According to ML-r²SCAN shifted to the HSE06 gap, KPbF3 (Pnma) has a refractive-index anisotropy at 589 nm of 0.0142.